However they are worded, all statements below give machine-learned estimates of the named method's results, not calculations or measurements. Some random noise has been added.

Based on surrogate HSE06, the defect-pair binding energy for the 1NN complex of the Cu_i defect with a vacancy on the La sublattice in hexagonal La2O3 (remark: all defects neutral) is estimated at 5.9 eV.
Applied to a pair of adjacent defects in Si2N2O comprising Ni at a site normally held by N and C substituting for N, surrogate HSE06 gives the neutral-state binding energy as 1.5 eV.
Within the surrogate HSE06 approximation, the binding energy for a pair of adjacent defects in cubic BN comprising Ge occupying one B site and interstitial vanadium (remark: all defects neutral) takes the value -0.6 eV.
Modelling the nearest-neighbour pair of Al substituting for Cu and substitutional N on the O site in Cu2O (Pn-3m) (remark: all defects neutral) with surrogate HSE06, one finds that the defect-pair binding energy is 1.2 eV.
The binding energy (separated minus paired, all defects neutral) for a complex of an interstitial B atom and a single Zn atom replacing Al at nearest-neighbour separation in α-Al2O3, according to surrogate HSE06, is 7.6 eV.
Our surrogate HSE06 estimate of the binding energy (energy released when two neutral defects form a neutral pair) for O occupying one N site and an extra B atom between lattice sites side by side in bulk hexagonal BN is 2.5 eV.
Note that the surrogate HSE06 neutral-state binding energy for an interstitial Ta atom next to Li on the In sublattice in InGaAs2 is about 2.1 eV.
With the surrogate HSE06 functional, the binding energy (energy released when two neutral defects form a neutral pair) for the 1NN complex of an extra Al atom between lattice sites with vanadium at a site normally held by Ti in anatase TiO2 works out to 0.9 eV.
Going by surrogate HSE06, the neutral-pair binding energy for the Fe_i defect and substitutional C on the B site side by side in BN (P63/mmc) should be about 2.0 eV.
What does surrogate HSE06 give for the pair binding energy of a single Co atom replacing Ti and Nb substituting for Ti in adjacent positions in the TiO2 (P42/mnm) lattice (remark: all defects neutral)? about 2.64 eV.
Surrogate HSE06 puts the neutral binding energy (referenced to the two isolated neutral defects, positive if pairing is favoured) for the nearest-neighbour pair of As occupying one W site and an extra W atom on the monolayer in monolayer WS2 at 3.0 eV.
For a pair of adjacent defects in monolayer MoS2 comprising the Y-on-Mo substitution and an extra Li atom on the monolayer (remark: all defects neutral), surrogate HSE06 gives the defect-defect binding energy as 1.8 eV.
If surrogate HSE06 is used for the nearest-neighbour configuration of Co at a site normally held by Cd and the As_Te substitutional defect in CdTe, the resulting binding energy (neutral pair relative to its separate neutral parts, positive if bound) is 1.0 eV.
Based on surrogate HSE06, the pair stabilization energy (energy saved by combining two neutral defects into a neutral complex) for the Pd_Ga substitutional defect with one Si atom in place of a host O atom as its nearest neighbour in Ga2O3 (C2/m) is estimated at 2.74 eV.
